Surrogate-model predictions

surrogate HSE06 gives Lu incorporated on the Mo sublattice paired with Re incorporated on the Mo sublattice in 2H-molybdenum disulphide (space group P63/mmc) a binding energy (positive if they attract) (Lu_Mo(-1) + Re_Mo(0) → Lu_Mo–Re_Mo(-1)) of 0.03 eV.
ML-estimated HSE06 predicts that the O vacancy paired with a Ga self-interstitial in β-gallium(III) oxide has a binding energy (positive if they attract) (v_O(0) + Ga_i(+3) → v_O–Ga_i(+3)) of 1.1 eV.
ML-HSE06 predicts that Ga incorporated on the W sublattice paired with Ta incorporated on the W sublattice in 2H-tungsten diselenide has a binding energy (positive if they attract) (between neutral defects) of 0.56 eV.
estimated HSE06 gives C incorporated on the Hf sublattice paired with Sn incorporated on the Hf sublattice in monoclinic hafnia a binding energy (positive if they attract) (C_Hf(+1) + Sn_Hf(0) → C_Hf–Sn_Hf(+1)) of 0.46 eV.
surrogate r²SCAN predicts that Cr migration by the interstitial mechanism in InP (space group F-43m) (zinc-blende, charge +2) has a migration barrier of 0.97 eV.
ML-estimated HSE06 gives Se on O's site next to interstitial Fe in θ-Al2O3 (space group C2/m) (remark: shallow levels aren't counted) a transition level above valence band (+3/+2) of 0.8 eV.
surrogate HSE06 predicts that C on As's site next to Mg on Ga's site in zinc-blende GaAs (space group F-43m) has a binding energy (positive if they attract) (Fermi level at the valence band's top) of -0.15 eV.
estimated r²SCAN gives Fe_{i} migration in carbon (space group Fd-3m) (diamond-cubic, neutral) a migration barrier of 1.26 eV.
ML-estimated HSE06 gives Ga on Si's site next to interstitial N in 4H-SiC (space group P63mc) (remark: shallow levels aren't counted) a transition level above valence band (0/-1) of 1.75 eV.
surrogate HSE06 predicts that Sr on Si's site next to a vacancy of O in Si2N2O (space group Cmc21) has a binding energy (positive if they attract) (Fermi level at the conduction band's bottom) of 0.4 eV.
estimated HSE06 predicts that N incorporated on the O sublattice paired with N incorporated on the O sublattice in wurtzite beryllium oxide (space group P63mc) (remark: shallow levels aren't counted) has a transition level above valence band (+3/+2) of 0.38 eV.
estimated r²SCAN gives Co_{i} migration in magnesium oxide (space group Fm-3m) (rock-salt, +2 charge state) a migration barrier of 0.53 eV.
surrogate HSE06 gives Nb on B's site next to a vacancy of B in cubic BAs (space group F-43m) a binding energy (positive if they attract) (Nb_B(+1) + v_B(0) → Nb_B–v_B(+1)) of 1.58 eV.
estimated r²SCAN predicts that Sc migration by the vacancy mechanism in ZnSe (space group F-43m) (zinc-blende, on Zn's site, paired with a vacancy of Zn, charge -1) has a migration barrier of 1.46 eV.
estimated HSE06 predicts that Se incorporated on the S sublattice paired with Sn incorporated on the W sublattice in tungstenite (tungsten disulfide) (space group P63/mmc) (remark: shallow levels aren't counted) has a transition level above valence band (-1/-2) of 0.58 eV.
estimated HSE06 predicts that F incorporated on the O sublattice paired with a Mn interstitial defect in anatase titanium dioxide has a binding energy (positive if they attract) (F_O(+1) + Mn_i(+6) → F_O–Mn_i(+7)) of -0.83 eV.